Approximate values from a learned model for materials that may not exist (not calculations).

HgIn4As4S (R3m), substitutional hydrogen on the sulfur site (H_S) by ML-r2SCAN+rVV10 with HSE06 band edges (remark: further charges may be stable) -> transition level above valence band (0/-1) 0.45 eV
YZn3N3 (P63/mmc), substitutional magnesium on the yttrium site (Mg_Y) by ML-HSE06 hybrid DFT (remark: further charges may be stable) -> transition level above valence band (0/-1) 0.01 eV
indium(II) sulfide (R-3m), substitutional antimony on the sulfur site (Sb_S) by ML-DD-RSH-CAM (remark: further charges may be stable) -> transition level above valence band (0/-1) 0.78 eV
sodium zinc orthophosphate (P21/c), substitutional lithium on the zinc site (Li_Zn) by ML-r2SCAN with HSE06 band edges (remark: further charges may be stable) -> transition level above valence band (0/-1) 1.92 eV
Ce4Si2O7Se3 (I41/amd), substitutional yttrium on the cerium site (Y_Ce) by ML-HSE06 hybrid DFT (remark: further charges may be stable) -> transition level above valence band (0/-1) 1.61 eV
Y3Ag3Sb4 (R-3), Ag on Y's site by ML-r2SCAN+rVV10 with HSE06 band edges (remark: further charges may be stable) -> transition level above valence band (0/-1) 0.00 eV
Ba2PO3N (Pnma), F on O's site by ML-HSE06 hybrid DFT (remark: further charges may be stable) -> transition level above valence band (0/-1) 3.12 eV
lithium pentafluorooxotellurate(VI) (P-1), fluorine-site vacancy (V_F) by ML-DD-RSH-CAM (remark: further charges may be stable) -> transition level above valence band (0/-1) 7.22 eV
BaSi2-type barium digermanide, substitutional aluminum on the germanium site (Al_Ge) by ML-r2SCAN with HSE06 band edges (remark: further charges may be stable) -> transition level above valence band (0/-1) 0.30 eV
SrGe2As2 (P42mc), arsenic-site vacancy (V_As) by ML-DD-RSH-CAM (remark: further charges may be stable) -> transition level above valence band (0/-1) 0.16 eV
V3GaAl2Se6 (Pnma), selenium-site vacancy (v_Se) by ML-HSE06 hybrid DFT (remark: further charges may be stable) -> transition level above valence band (0/-1) 1.05 eV
Ba3SrO4 (Cmmm), substitutional praseodymium on the barium site (Pr_Ba) by ML-HSE06 hybrid DFT (remark: further charges may be stable; 4f levels left out) -> transition level above valence band (0/-1) 3.74 eV